Approximate values from a learned model for materials that may not exist:

[an ML model of a learned potential] melt-quenched amorphous Se₄₇Ge₂₇Si₁₆Sb₁₀: ρ = 4.17 g cm⁻³